Estimates for ideal, clean interfaces

the V3Sn(100)/rhombohedral Al2O3(01-12) interface was studied in ML-r2SCAN+rVV10 (remark: this method failed a lab check: work of separation), where its ideal work of separation (W_sep) equals 2.17 J/m2. the Nb2Se(001)/Pt3Te4(0001) interface was studied in ML-r2SCAN+rVV10, where its ideal work of separation (W_sep) equals 0.72 J/m2. the B13C2(01-12)/SnWO4(010) interface was studied in ML-r2SCAN+rVV10 (remark: this method failed a lab check: work of separation), where its ideal work of separation (W_sep) equals 2.34 J/m2. the In(101)/V3Sb(110) interface was studied in ML-r2SCAN+rVV10, where its ideal work of separation (W_sep) equals 3.24 J/m2. Within ML-r2SCAN+rVV10, the SrRuO3(010)/GdScO3(001) interface (remark: this method failed a lab check: work of separation) is found to have an ideal work of separation (W_sep) of 2.21 J/m2. P4/mmm CuAu(001) on Fm-3m Pb(100) was studied in ML-r2SCAN+rVV10, where its ideal work of separation (W_sep) equals 2.05 J/m2. Within ML-r2SCAN+rVV10, P63/mmc Cr2AlC(10-10) on P63/mmc Mg(0001) is found to have an ideal work of separation (W_sep) of 1.79 J/m2. Within ML-r2SCAN+rVV10, the Nb3Sn(111)/BiCuS2(001) interface (remark: this method failed a lab check: work of separation) is found to have an ideal work of separation (W_sep) of 3.1 J/m2.